Surrogate-model predictions:

cubic Ag2GaMg (111) (#225) was studied in ML-DFT (r2SCAN), where its adsorption energy of H by r2SCAN equals 0.0 eV.